Rough figures, taken from calculations and perturbed at random

β-silicon nitride in P63/m, no. 176, Ti substituting for Si adjacent to antisite Si on the N sublattice (TiSi–SiN) / approximate hybrid DFT (HSE06) (remark: some electrons of Si_N–Ti_Si(-3) may be the host's own) / binding energy (positive if they attract) (Si_N(-1) + Ti_Si(-2) → Si_N–Ti_Si(-3)) -0.33 eV
orthorhombic yttrium trifluoride, Br interstitial migration, charge state -1 / approximate DFT (r2SCAN) / migration barrier (within the (1 0 0) plane) 1.12 eV
zinc-blende aluminum arsenide, Cr interstitial migration, charge state +1, unpaired electrons: 5 / approximate DFT (r2SCAN) / migration barrier (in all three dimensions) 0.37 eV
polar orthorhombic hafnia in Pca21, no. 29, interstitial O adjacent to Si substituting for Hf (O_i–Si_Hf) / approximate hybrid DFT (HSE06) / binding energy (positive if they attract) (between neutral defects) 1.02 eV
α-aluminum oxide in R-3c, no. 167, H at an interstitial site adjacent to Ge substituting for Al (H_i–Ge_Al) / approximate hybrid DFT (HSE06) / binding energy (positive if they attract) (between neutral defects) 1.86 eV
wurtzite gallium(III) nitride, diffusion of the O_N-V_N complex, charge state +2 / approximate hybrid DFT (HSE06) (remark: The guest and the vacancy have formal charges of one sign, so they may repel, and be kept together only by the definition) / migration barrier (within the (0 0 1) plane) 4.08 eV
hexagonal lanthana in P-3m1, no. 164, H at an interstitial site adjacent to N substituting for O (H_i–N_O) / approximate hybrid DFT (HSE06) (remark: the host may rearrange around N_O–H_i(+2)) / transition level above valence band (+2/0) 2.39 eV
zinc-blende gallium(III) arsenide, diffusion of the Al_Ga-V_Ga complex, charge state -3 / approximate DFT (r2SCAN) / migration barrier (in all three dimensions) 2.35 eV